Estimates from a network trained on simulations (not calculations).

ML-r²SCAN shifted to the HSE06 gap gives SrPb(BO₃)₂ [R-3] a long-wavelength refractive index of 1.84.
ML-r²SCAN+rVV10 gives titanium nitride (001) on a Ti-terminated Ti₂AlC(0001) (211 MAX structure) substrate (remark: this method failed a lab check) an equilibrium contact angle of 47 degrees.
ML-r²SCAN gives Nb₃Ru₄In [R-3m] a C44 of 75.2 GPa.
ML-HSE06 gives interstitial silver (Agᵢ) in Ag₂TiS₃ [C2/m] (remark: further charges may be stable) a (0/-1) level's depth below the conduction band minimum of 0.01 eV.